Estimates, from a fitted model

Columns: ML-estimated compressional wave velocity [m/s]; ML-estimated Debye temperature [K]
BH₁₂: 3086 202
CrAgTe2 (R3m): 3251 142
Ca₂.₉₉Mg₀.₀₁Fe₁.₈₉Al₀.₁₁Si₃O₁₂ (Ia-3d): 8488 726
Cr₀.₀₈V₀.₉₂: 6159 405
Mo₂Ga: 5992 446
RhNi₂Si: 5906 369
Fe2GeH2O5: 5701 437
PbBr₄: 1930 102
Sr₃Br₂O₈: 4290 313
LuNi₀.₇₉Co₀.₂₁Sb: 4441 305
Hg₂ErLa: 2928 159
SmZn3Sb3: 3808 233
Fe0.1W0.9: 5045 359
Mg₂Si₂As₃P: 5657 337
Ga₀.₀₃Cu₂Si₀.₉₇S₃ (Imm2): 5496 347
Zn₃NiO₆H₆Br₂: 4256 306